Predictions of a model fitted to DFT.

glassy Ge–As–Te–S (8 at.% Ge, 37 at.% As, 39 at.% Te and 16 at.% S) / ML-r2SCAN+D3 (remark: a learned potential made the glass) / estimated gap without tail states 1.2 eV
Ta (110)/Mo$_{2}$N (101) stack / ML-r2SCAN+rVV10 (remark: this method failed a lab check) / interfacial work of separation 4.9 J m-2
glassy Si-La-O-N (cation ratio Si:La = 84:16, N/(N+O) = 0.15) / an ML model of a learned potential / ρ 3.1 g/cm³
In$_{0.9375}$Al$_{0.0625}$As$_{0.6875}$Sb$_{0.3125}$/In$_{0.375}$Al$_{0.625}$As heterostructure, coherently strained to (001)-oriented GaSb / ML-HSE06 + spin-orbit coupling (remark: this method failed a lab check) / valence band lineup (In$_{0.9375}$Al$_{0.0625}$As$_{0.6875}$Sb$_{0.3125}$ measured from In$_{0.375}$Al$_{0.625}$As) 0.4 eV
trigonal CaLaPd$_{2}$As$_{2}$ in P$\bar{3}$m1 / ML-r²SCAN / plasma energy ħω_p 3.6 eV
Rb4Zn2TeMo3O23 in P-1, at 300 K / ML-r²SCAN / lattice contribution to thermal conductivity in the isotopically pure limit 0.7 W/m·K
orthorhombic ScPd$_{8}$Sb$_{2}$ in Immm / ML-r²SCAN / plasma energy ħω_p 3.8 eV
HfIr$_{3}$ (111)/BAs (110) Schottky contact / ML-r2SCAN+rVV10 with HSE06 band edges (remark: this method failed a lab check) / E$_{c}$ − E$_{F}$ at the interface 1.3 eV
monoclinic Na$_{2}$SrO in P2$_{1}$/c / ML-r²SCAN / enthalpy of formation -1.3 eV/atom
orthorhombic Be$_{2}$GaSbN$_{4}$ in Pmn2$_{1}$, Be antisite on the Ga site / ML-r2SCAN with HSE06 band edges (remark: further charges may be stable) / trap level E$_{t}$ − E$_{v}$ (0/-) 0.5 eV
Hf$_{0.9}$Sc$_{0.1}$O$_{1.95}$/ML WSe$_{2}$ interface / ML-r2SCAN with hybrid band edges (remark: a learned potential made the glass; this method failed a lab check) / conduction band lineup (Hf$_{0.9}$Sc$_{0.1}$O$_{1.95}$ measured from WSe$_{2}$) 1.6 eV
NF4BF4 in Pm / ML-r2SCAN+rVV10 / hole effective mass m$_{h}$* 32 mₑ
TlBa$_{2}$CuO$_{5}$ (Tl-1201) / ML-r²SCAN / estimated band gap 0.0 eV
tetragonal Mg(SH)Cl in P4/mmm / ML-r2SCAN+rVV10 / shear modulus 22 GPa
glassy Ge–Si–As (30 at.% Ge, 34 at.% Si and 36 at.% As) / ML-r2SCAN+rVV10 (remark: a learned potential made the glass) / energy of formation 0.1 eV/atom
monoclinic Be$_{2}$Pb$_{2}$GeCu$_{3}$ in C2 / ML-G0W0 with spin-orbit coupling / estimated band gap 0.4 eV
(11$\bar{2}$2) hexagonal YSc$_{5}$Al$_{3}$ surface in P6$_{3}$/mcm / ML-r²SCAN / electron work function 3.5 eV
β-Al$_{1.25}$In$_{0.5}$Ga$_{0.25}$O$_{3}$/β-Al$_{1.5}$In$_{0.25}$Ga$_{0.25}$O$_{3}$ heterostructure, coherently strained to (010)-oriented β-Ga$_{2}$O$_{3}$ / an ML model of a dielectric-dependent hybrid + spin-orbit coupling (remark: this method failed a lab check) / conduction band lineup (β-Al$_{1.5}$In$_{0.25}$Ga$_{0.25}$O$_{3}$ measured from β-Al$_{1.25}$In$_{0.5}$Ga$_{0.25}$O$_{3}$) 0.6 eV
glassy Ge–As–Sb–Te (8 at.% Ge, 23 at.% As, 6 at.% Sb and 63 at.% Te) / ML-r2SCAN+rVV10 (remark: a learned potential made the glass) / ρ 5.5 g/cm³
I4/mmm Pt2Si(101) on Fm-3m CdO(100), fit 2 / ML-r2SCAN+rVV10 with HSE06 band edges (remark: this method failed a lab check) / E$_{c}$ − E$_{F}$ at the interface -0.7 eV
SrS in Fm-3m, Li on Sr's site, in the growth that favours it most / ML-r2SCAN+rVV10 with HSE06 band edges (remark: further charges may be stable) / formation energy for E$_{F}$ in the middle of the band gap 0.5 eV
AlSb/In$_{0.875}$Ga$_{0.125}$As$_{0.625}$P$_{0.375}$ heterostructure, coherently strained to (001)-oriented InP / ML-HSE06 + spin-orbit coupling (remark: this method failed a lab check) / valence band lineup (AlSb measured from In$_{0.875}$Ga$_{0.125}$As$_{0.625}$P$_{0.375}$) 0.6 eV
orthorhombic Y$_{2}$Zn$_{3}$Ge in Pmm2 / ML-r²SCAN / plasma energy ħω_p 4.2 eV
(30$\bar{3}$1) hexagonal SrLa$_{2}$Ni$_{6}$ surface in P6/mmm / ML-r²SCAN / electron work function 3.1 eV
KNiF3 in Pnma, at 300 K / ML-r2SCAN+U / lattice contribution to thermal conductivity in the isotopically pure limit 2.8 W/m·K
hexagonal W$_{3}$MoS$_{8}$ in P$\bar{6}$m2 / ML-r2SCAN+rVV10 / mean κ$_{lat}$ at 300 K with no phonon–isotope scattering (r2SCAN phonon BTE) 141 W/m·K
triclinic AcLaPrWCl$_{3}$O$_{6}$ in P$\bar{1}$ / ML-r2SCAN+rVV10 (remark: without LO-TO splitting) / highest Γ-point phonon frequency 810 1/cm
Ba2Ga6O11 in Pnnm / ML-r2SCAN and HSE06 / static relative permittivity 13
orthorhombic K$_{4}$Zn$_{2}$GaSi$_{2}$Te$_{8}$Se in Pnma / ML-r2SCAN+rVV10 / hole effective mass m$_{h}$* 2.7 mₑ
GaAs$_{0.5}$Sb$_{0.5}$/AlAs$_{0.5}$Sb$_{0.5}$ heterostructure, coherently strained to (001)-oriented In$_{0.125}$Al$_{0.875}$Sb / ML-HSE06 + spin-orbit coupling (remark: this method failed a lab check) / valence band lineup (GaAs$_{0.5}$Sb$_{0.5}$ measured from AlAs$_{0.5}$Sb$_{0.5}$) 0.5 eV
monoclinic SrSiP$_{2}$ in C2/c, temperature: 300 / ML-r²SCAN / mean κ$_{lat}$ at 300 K with no phonon–isotope scattering (r2SCAN phonon BTE) 1.7 W/m·K
triclinic GaNi$_{3}$GeBiO$_{8}$ in P1, 300 K / ML-r2SCAN+U / lattice contribution to thermal conductivity in the isotopically pure limit 5 W/m·K